Approximate values from a learned model

- ZrGe₅Zn₂ in No. 139: ML-DFT (r2SCAN) reflectance (450 nm) 66.2 %
- Be₄Te₃S in No. 115: ML-r2SCAN+SOC valence spin splitting 0.04 meV
- Ca₂Al₃Ge₂ in No. 12: ML-DFT (r2SCAN) interband ε2 (0.75 eV) 28.6
- NbZr₆Al₅ in No. 71: ML-DFT (r2SCAN) elastic constant (C33) 188 GPa
- La₂O₃ (lanthana) in No. 206: ML-r2SCAN+U vibrational free energy (50 K) 47.0 meV/atom
- SrCdO₂ in No. 59: ML-DFT (r2SCAN) electron mass (along c) 0.31 m_e
- NaS in P-6m2, S vacancy, in the growth that favours it most: ML-r2SCAN+rVV10 with HSE06 band edges (remark: further charges may be stable) formation energy with Fermi level at valence band top (charge 0) 0.40 eV
- C16H17IN2O3 in P-1: ML-r2SCAN+rVV10 elastic constant (C13) 9 GPa